Estimates, from a fitted model

Columns: ML-estimated unit-cell parameter a [Å]; ML-estimated Debye temperature θ_D [K]
Mg₆PtC₂O₈ [Fm3̄m], 8.05 537
K₂TeCl₄ [P4/mmm], 8.05 172
Ba₄Fe₂Se₄I₅ [I4/m], 10.53 162
Cs₁.₁Co₀.₈₆V₀.₉F₆ [Fd3̄m], 10.48 267
Y₃Cu₀.₈₂SnO₀.₇S₆.₃ [P6₃], 9.87 304
Nd(CuSn)₂ [I4/mmm], 4.350 269
CaRuF₆ [R3̄], 5.478 246
Er2Si [P63/mmc], 5.212 277
TiYSi₁₁ [I4/mmm], 6.85 574
BaGdO₂F [I4/mmm], 4.459 331
Ho2Ge2Se7 [Fd-3m], 10.27 215
Cd₄B₆SO₁₁.₇Pd₀.₃ [I4̄3m], 8.80 513
Fe₄Hf₃O₁₂ [R3̄], 7.95 490
BaAgSF [P4/nmm], 4.229 254
YAs2Ru3 [P63/m], 6.46 363
NdSnPd₅ [P6₃/mmc], 4.540 266
Al₂B₈Ru₁₈Rh₉ [P4/mbm], 8.39 407
CsAlZnF₆ [Fd3̄m], 9.82 331
Hf₂NaSb₃ [P4̄m2], 4.391 191
KCeO2 [I41/amd], 3.908 357
ScCeIn [P6̄2m], 5.873 215
TbNi₂In₂C [I4/mmm], 4.283 274
NaPtF₆ [Fm3̄m], 6.89 220
In₀.₈Sc₀.₂H₁₂N₃O₃F₆ [R3c], 8.50 304